Estimates, from a fitted model

# ML-estimated Debye temperature [K]; ML-estimated linear expansion coefficient [ppm/°C]
Ca5Ni3O22Sb2Y6, 491 11
RuCaSi3, 416 11
Ni3CoGe3P7, 446 10
Ag0.4Na0.6I, 123 33
Fm-3m Pt0.97Fe0.03, 240 9
F, 157 44
Tb0.8Y0.2Cd5Pt, 210 18
AlPd2Mn, 275 14